Rough figures, taken from calculations and perturbed at random.

The approximate r²SCAN data give the minimum computed energy of the pair at 3.93 Å relative to the pair at its shortest separation (total charge +2) for F at the O position complexed with As at the Ge position (F(O)–As(Ge)) in rutile GeO2 as -0.46 eV.
Within approximate r²SCAN, the minimum computed energy of the pair at 3.61 Å relative to the pair at its shortest separation (total charge -1) for F at the O position complexed with Ca at the Zr position (F(O)–Ca(Zr)) in m-ZrO2 comes to about 0.8 eV.
[approximate r²SCAN] The minimum computed energy of the pair at 5.92 Å relative to the pair at its shortest separation (total charge +2) for Si on Ga's site next to Si on Ga's site in CuAu-I ordered InGaAs2 (P-4m2, an ordered alloy) (remark: Si_Ga–Si_Ga(+2) can rearrange into a lower defect) is -0.10 eV.
This section concerns F at the N position complexed with B at the Ga position (F(N)–B(Ga)) in GaN, whose minimum computed energy of the pair at 3.74 Å relative to the pair at its shortest separation (total charge +2) in approximate r²SCAN is about 1.13 eV.
For a vacant Y site complexed with Ge at the Y position (Va(Y)–Ge(Y)) in cubic Y2O3 (Ia-3, No. 206), we find the approximate r²SCAN minimum computed energy of the pair at 5.31 Å relative to the pair at its shortest separation (total charge -2) to be about 0.61 eV.
The short answer is that the approximate r²SCAN minimum computed energy of the pair at 3.64 Å relative to the pair at its shortest separation (total charge -2) for N at the O position complexed with N at the O position (N(O)–N(O)) in bixbyite Sc2O3 is about 0.0 eV.
In the approximate r²SCAN description of O at the S position complexed with N at the S position (O(S)–N(S)) in 2H-MoS2, the minimum computed energy of the pair at 4.77 Å relative to the pair at its shortest separation (total charge -1) is about 0.10 eV.
At the approximate r²SCAN level, the minimum computed energy of the pair at 4.71 Å relative to the pair at its shortest separation (total charge -2) for a substitutional In impurity complexed with a substitutional B impurity (In(Ge)–B(Ge)) in Ge is 0.15 eV.
For Y at the Zr position complexed with C at the O position (Y(Zr)–C(O)) in HfZrO4 (Pc, No. 7, compositionally ordered alloy), we find the approximate r²SCAN minimum computed energy of the pair at 4.54 Å relative to the pair at its shortest separation (total charge -3) to be -0.4 eV.
In approximate r²SCAN, the minimum computed energy of the pair at 4.94 Å relative to the pair at its shortest separation (total charge -3) associated with Y at the Zr position complexed with C at the O position (Y(Zr)–C(O)) in monoclinic ZrO2 (P2_1/c, No. 14) is about -0.4 eV.
